Machine-learning estimates

* O4PbRa2 (space group #139), at a temperature of 300 K: ML-r²SCAN phonon thermal conductivity for a grain size of 100 nm 2.1 W/mK